Q: What does ML-r²SCAN+rVV10 give for ordered Y2Te2.5Se0.5 in Pmm2, orthorhombic?
A: The shear modulus of elasticity is 24 GPa.

Task: estimate the ML-r²SCAN+rVV10 result for a stack of two AlSe monolayers (remark: this method failed a lab check).
Answer: interfacial work of separation 0.22 J/m^2

Q: What does ML-GW (G0W0 from r²SCAN) give for MgBe4SiN2O4 in Cmc2_1, orthorhombic?
A: The predicted energy gap is 7.8 eV.

Q: What does ML-r²SCAN+rVV10 with HSE06 band edges give for cubic BaMoO3(100) on a cubic AlP(110) substrate (remark: this method failed a lab check)?
A: The Schottky barrier to the conduction band is 0.8 eV.

Q: What does ML-HSE06 give for the copper self-interstitial in sulvanite-type copper vanadium selenide (remark: further charges may be stable)?
A: The charge-state transition level (0/-1) referenced to the VBM is 1.5 eV.

Task: estimate the ML-r²SCAN result for the interchange of one Ta atom and one Hf atom in Hf14ZrTaC16 in R3, rhombohedral (charge: 0).
Answer: formation energy of a close antisite pair 0.0 eV

Task: estimate the ML-HSE06 result for CuMnF6 in P-1.
Answer: predicted energy gap 3.4 eV

Q: What does ML-r²SCAN give for NbFe3Ga2 in P-3m1?
A: The intrinsic resistivity at 300 K is 70 μΩ·cm.